* trigonal diuranium trioxide [P3̄m1]: ML-DFT-r2SCAN bulk modulus 146 GPa
* tetragonal CaLaSn₃ [I4mm]: ML-DFT-r2SCAN bulk modulus 45.7 GPa
* tetragonal Zr₂As₂H [P4̄m2]: ML-DFT-r2SCAN bulk modulus 124 GPa
* tetragonal Nb₇V₈GaMoC₁₂ [P4₂/mcm]: ML-DFT-r2SCAN bulk modulus 268 GPa